These calculated values have been blurred a little, so none is exact

approximate HSE06 predicts that a nearest-neighbor pair of a C_O substitution and C replacing an O atom in polar orthorhombic HfO2 (remark: the host may rearrange around C_O–C_O(+8); C_O–C_O(+8) may not be converged; the host may rearrange around C_O–C_O(+6); C_O–C_O(+6) may not be converged; a level of C_O–C_O may be missing) has a thermodynamic +8/+6 level above the valence band of 1.07 eV.
approximate HSE06 predicts that the Ga_Si-Mg_Si pair in 4H-SiC (remark: at or just beyond a band edge in HSE06) has a thermodynamic +1/0 level above the valence band of -0.34 eV.